Surrogate-model predictions

{"formula": "cubic LiZn(100) grown on B1 lithium fluoride (100)", "xc": "surrogate r2SCAN+rVV10", "remark": "this method failed a lab check: work of separation", "work of separation [J/m²]": 0.41}
{"formula": "hexagonal hafnium(0001) grown on hexagonal vanadium aluminum carbide (10-10)", "xc": "surrogate r2SCAN+rVV10", "work of separation [J/m²]": 3.09}
{"formula": "R-3m Bi2Te2Se(0001) on Fd-3m C(111)", "xc": "surrogate r2SCAN+rVV10", "work of separation [J/m²]": 1}
{"formula": "body-centered cubic potassium(110) grown on cubic lutetium monosulfide (100)", "xc": "surrogate r2SCAN+rVV10", "work of separation [J/m²]": 0.35}
{"formula": "hexagonal lithium phosphide (10-10) grown on trigonal magnesium iodide (0001)", "xc": "surrogate r2SCAN+rVV10", "work of separation [J/m²]": 0.18}
{"formula": "hexagonal magnesium(10-11) grown on rhombohedral RbErO2(0001)", "xc": "surrogate r2SCAN+rVV10", "remark": "this method failed a lab check: work of separation", "work of separation [J/m²]": 0.24}
{"formula": "titanium aluminide (101)/boron oxide (01−11) stack", "xc": "surrogate r2SCAN+rVV10", "remark": "this method failed a lab check: a work of adhesion's change between two substrates", "work of separation [J/m²]": 0.62}
{"formula": "face-centered cubic nickel(111) grown on tetragonal BaHfN2(001)", "xc": "surrogate r2SCAN+rVV10", "remark": "this method failed a lab check: work of separation", "work of separation [J/m²]": 1.08}